# Surrogate-model predictions for possibly hypothetical materials (not calculations)

[ML-r²SCAN+rVV10] cubic PbSe(110) on hexagonal SrCuAs(112̄0): interface dipole = 0.42 eV
[ML-r2SCAN] Ga2IrAl3 (P4/mmm): elastic constant (C44) = 56.0 GPa